Predictions of a model fitted to DFT for materials that may not exist (not first-principles results).

[ML-r²SCAN+rVV10] Li2 Se2 in #3: average linear thermal expansion coefficient at 300 K = 26.5 ppm/°C
[ML-GW (G0W0 from r²SCAN)] Al4 Ra1 S8 Se1 in #8: predicted E_gap = 4.00 eV
[an ML model of a dielectric-dependent hybrid with spin–orbit coupling] BiGa₀.₂₅Al₀.₇₅O₃/PbGe₀.₇₅Ti₀.₂₅O₃ heterostructure, strained to SrHf₀.₂₅Ti₀.₇₅O₃ (001) (remark: this method failed a lab check): band offset CBM(PbTi₀.₂₅Ge₀.₇₅O₃) − CBM(BiAl₀.₇₅Ga₀.₂₅O₃) = 0.06 eV
[ML-r²SCAN] amorphous SiO₂/HfO₂ stack with an oxide layer whose cations are 50% gadolinium and 50% polonium (remark: a learned potential made the glass; this method failed a lab check; the HfO2 is largely crystalline): Vth change = -0.747 V